According to ML-HSE06 + SOC, Zn0.0625Cd0.9375Te/CdTe on Hg0.0625Cd0.9375Te(001) (remark: this method failed a lab check) has a hole barrier from the first layer into the second of 0.01 eV.
According to ML-r2SCAN with HSE06 band edges, N on O's site in NaHf2(AsO4)3 (R-3c) (in the growth that favours it most) (remark: further charges may be stable) has a formation energy with Fermi level in mid gap of 3.51 eV.
According to ML-DFT-HSE06, a missing zinc atom (V_Zn) in ZnMgPoTe₂S₂ (P1̄, no. 2) (remark: further charges may be stable) has a transition level above valence band (0/-1) of 0.39 eV.
According to ML-r2SCAN+rVV10 with HSE06 band edges, a film of Pd(001) on cubic perovskite-structured KTaO₃(110) has an electron barrier of 0.19 eV.
At the ML-r2SCAN+rVV10 level, amorphous Ti-Ta-O (cation ratio Ti:Ta = 84:16) (remark: a learned potential made the glass) shows a density of 4.74 g/cm³.
According to ML-DFT-r2SCAN, Pt₃Bi/a-HfO₂ (remark: a learned potential made the glass; this method failed a lab check) has an effective work function of 4.58 eV.
According to ML-DFT-HSE06, WRb₂I₂Br₄ (I4/mmm, no. 139) has a predicted band gap of 1.24 eV.
According to ML-r2SCAN+rVV10, AgAsO₇Te₂ (Cmcm, no. 63) has a hole mass of 5.1 m_e.
At the ML-PBEsol + SOC level, SnGa₆ (P4/nbm, no. 125) shows a resistivity at 300 K of 19.4 μΩ cm.
According to ML-r2SCAN with HSE06 band edges, Cu₂As on top of diamond(001) (remark: this method failed a lab check) has an electron barrier of 4.45 eV.
At the ML-DFT-r2SCAN level, Sn₂AuAgSc₂ (Pm, no. 6) shows a resistivity at 300 K of 54 μΩ cm.
At the ML-r2SCAN+rVV10 with HSE06 band edges level, a HfTe₂ contact to single-layer SnSe (remark: this method failed a lab check) shows an electron barrier of 1.44 eV.
At the ML-r2SCAN+rVV10 level, a Sb₄Te₂SeS₃(001) slab (Pmc2₁, no. 26) shows an ionization potential of 5.43 eV.
According to ML-r2SCAN+rVV10 with HSE06 band edges, a film of Zn(0001) on HfO₂(100) (polar orthorhombic hafnia type) has an electron barrier of 1.45 eV.
At the ML-DFT-r2SCAN level, amorphous B₂₂.₄Si₁₉.₁O₃₂.₂N₂₆.₃ (remark: a learned potential made the glass) shows a static dielectric constant of 4.77.
At the ML-DFT-r2SCAN level, PtGdSb (F4̄3m, no. 216) (temperature: 300) shows a mean lattice thermal conductivity with one isotope of each element at 300 K by the Boltzmann equation in r2SCAN of 4.1 W/(m K).
According to ML-HSE06 + SOC, the In₀.₆₂₅Al₀.₂₅Ga₀.₁₂₅As/AlAs₁₋ₓSbₓ (x = 0.5) heterojunction (substrate: InP(001)) (remark: this method failed a lab check) has an electron barrier from the first layer into the second of 0.70 eV.
At the ML-r2SCAN+rVV10 level, BL Zr₂SiAsTe₂ (remark: this method failed a lab check) shows a work of separation of 0.412 J/m².
According to ML-r2SCAN+rVV10 with HSE06 band edges, Pm-3m Ca3BiN(110) on P213 ZrOS(110) has a valence offset (film less substrate) of 3.08 eV.
According to ML-r2SCAN with HSE06 band edges, a lithium atom occupying a magnesium lattice site (Li_Mg) in ZnMgO₂ (R3̄m, no. 166) (remark: further charges may be stable) has a transition level above valence band (0/-1) of 0.73 eV.
According to ML-DFT-r2SCAN, IrLaSr₃O₆ (R3̄c, no. 167) (remark: without LO-TO splitting) has a highest zone-center phonon frequency of 568 cm⁻¹.
At the ML-DFT-r2SCAN level, YPt2AuB (P4mm) shows a resistivity at 300 K of 16.3 μΩ cm.
At the ML-r2SCAN+rVV10 level, CuPd(110) on LaGaO3(100) (orthorhombic perovskite structure) (remark: this method failed a lab check) shows a work of separation of 1.40 J/m².
At the ML-DFT-r2SCAN level, Sc at infinite dilution in Nb (columbium) shows a heat of solution from its element of 0.56 eV.